Predictions of a model fitted to DFT for real and hypothetical materials:

ML-r2SCAN+rVV10 run on monolayer WSSe (Se side down) on Tl(0001) finished: unrelaxed work of separation = 0.41 J/m²
ML-DFT (r2SCAN) run on Rh2TiNaO8 (Pna21) (remark: without LO-TO splitting) finished: top optical phonon = 769 cm⁻¹
ML-r2SCAN+rVV10 run on Rh(001) on ZrN(001) (rock salt type) (remark: this method failed a lab check) finished: work of separation = 4.03 J/m²
ML-DFT (r2SCAN) run on CdS2 (Pnnm), (010) slab finished: adsorption energy of S by r2SCAN = 0.55 eV
ML-r2SCAN+rVV10 run on B8H20N4P2In2 (P21/c) finished: predicted band gap = 3.81 eV
ML-DFT (r2SCAN) run on non-crystalline Si26.8Ta8O48.2N16.9 (remark: a learned potential made the glass) finished: formation energy = -2.33 eV/atom
ML-r2SCAN+rVV10 run on In2KAsSe2 (R3m) finished: predicted band gap = 0.91 eV
ML-DFT (r2SCAN) run on Li2CN2Br2 (C2/m) (remark: without LO-TO splitting) finished: top optical phonon = 2147 cm⁻¹